Values estimated by a neural network (not simulated directly).

crystal, theory, remark, CBM of the insulator relative to the semiconductor [eV]
a-Si0.6P0.4O2.2/ML MoS2 interface, ML-r2SCAN with hybrid band edges, a learned potential made the glass; this method failed a lab check, 2.98
a-Sc0.6Ti0.4O1.46N0.16/ML MoS2 interface, ML-r2SCAN with hybrid band edges, a learned potential made the glass; this method failed a lab check, 1.53
a-Ge0.9Zr0.1O2/Ge interface, ML-r2SCAN with hybrid band edges, a learned potential made the glass; this method failed a lab check, 1.58
a-Sr0.7Hf0.3O1.3/GaN interface, ML-r2SCAN with hybrid band edges, a learned potential made the glass; this method failed a lab check, 1.57
amorphous SnZr on GaN, ML-r2SCAN with hybrid band edges, a learned potential made the glass; this method failed a lab check, 0.67
a-Sb0.6Si0.4O1.24N0.31/GaAs interface, ML-r2SCAN with hybrid band edges, a learned potential made the glass; this method failed a lab check, 1.16
a-In0.8Ba0.2O1.02N0.25/ML WS2 interface, ML-r2SCAN with hybrid band edges, a learned potential made the glass; this method failed a lab check, -0.13
a-Ba0.6Si0.4O1.2N0.13/GaN interface, ML-r2SCAN with hybrid band edges, a learned potential made the glass; this method failed a lab check, 1.79
a-Al0.7P0.3O1.8/GaSb interface, ML-r2SCAN with hybrid band edges, a learned potential made the glass; this method failed a lab check, 3.28
a-P0.9Be0.1O2.35/GaN interface, ML-r2SCAN with hybrid band edges, a learned potential made the glass; this method failed a lab check, 4.86
a-N0.9Pr0.1O1.5/4H-SiC interface, ML-r2SCAN with hybrid band edges, a learned potential made the glass; this method failed a lab check; 4f levels left out, 1.68
a-Sr0.7Pr0.3S0.84N0.21/4H-SiC interface, ML-r2SCAN with hybrid band edges, a learned potential made the glass; this method failed a lab check; 4f levels left out, -0.38